Y3TaPt12 (P4/mmm) was studied in ML-r2SCAN+rVV10, from the Fermi surface, where its mean plasma frequency equals 3.36 eV.
Mg2Zn4Fe4Cu2Pd9 (Pm) was studied in ML-r2SCAN, where its plasma frequency equals 4.52 eV.
TiFeNi2 (P4/mmm) was studied in ML-r2SCAN, where its plasma frequency equals 3.69 eV.
Within ML-r2SCAN, Ta5Si3 (P63/mcm) is found to have a plasma frequency of 3.00 eV.
Sc3B2PO (Pmm2) was studied in ML-r2SCAN, where its plasma frequency equals 3.24 eV.
Within ML-r2SCAN, Mg5Zn3 (I4/mcm) is found to have a plasma frequency of 5.62 eV.
Within ML-r2SCAN, CrCo5Si (P4/mmm) is found to have a plasma frequency of 3.59 eV.
YAg5 (P6/mmm) was studied in ML-r2SCAN, where its plasma frequency equals 5.77 eV.
La5Al4Fe5 (P4/mmm) was studied in ML-r2SCAN, where its plasma frequency equals 1.92 eV.
CrTe (C2/m) was studied in ML-r2SCAN, where its plasma frequency equals 2.20 eV.
Within ML-r2SCAN, ZrFe3Ni4Sn2 (P-3m1) is found to have a plasma frequency of 3.24 eV.
NbMnPt2 (P4/mmm) was studied in ML-r2SCAN, where its plasma frequency equals 4.28 eV.